Machine-learning estimates, not calculations

ML-predicted r²SCAN+rVV10 run on Fddd TiSi2(001) on Fm-3m Cu(110) finished: W_sep = 3.13 J/m2
ML-predicted r²SCAN+rVV10 run on Pm-3m LaZn(111) on P63mc BeO(10-10) (remark: this method failed a lab check: work of separation) finished: W_sep = 1.22 J/m2
ML-predicted r²SCAN+rVV10 run on Pm-3m CoAl(100) on I4/mmm Bi2O2Se(112) (remark: this method failed a lab check: work of separation) finished: W_sep = 2.89 J/m2
ML-predicted r²SCAN+rVV10 run on bct In(101) covered by B1 NdTe(100) finished: W_sep = 0.99 J/m2
ML-predicted r²SCAN+rVV10 run on orthorhombic CaCl2(110) covered by fcc Cu(110) (remark: this method failed a lab check: work of separation) finished: W_sep = 0.49 J/m2
ML-predicted r²SCAN+rVV10 run on body-centered cubic Na(110) covered by tetragonal CuAl2(211) finished: W_sep = 1.17 J/m2
ML-predicted r²SCAN+rVV10 run on trigonal SnS2(0001) covered by cubic GeTe(111) finished: W_sep = 0.27 J/m2
ML-predicted r²SCAN+rVV10 run on cubic Li2S(111) covered by monoclinic Ta2Te3(20-1) (remark: this method failed a lab check: work of separation) finished: W_sep = 0.31 J/m2
ML-predicted r²SCAN+rVV10 run on Fd-3m HfMo2(110) on P63/mmc Tc(10-10) finished: W_sep = 5.05 J/m2
ML-predicted r²SCAN+rVV10 run on cubic YSb(100) covered by cubic ScSe(100) finished: W_sep = 0.64 J/m2
ML-predicted r²SCAN+rVV10 run on tetragonal ZnF2(100) covered by cubic YZn(100) (remark: this method failed a lab check: work of separation) finished: W_sep = 2.8 J/m2
ML-predicted r²SCAN+rVV10 run on cubic ErSb(100) covered by tetragonal CrO2(100) finished: W_sep = 2.23 J/m2